Approximate values from a learned model (not simulated directly)

[ML-r2SCAN+rVV10] amorphous Ge23Sb16Se39Te22 (remark: a learned potential made the glass): E = 20 GPa
[ML-r2SCAN+rVV10] amorphous As41Zn38W21 oxide (remark: a learned potential made the glass): E = 51 GPa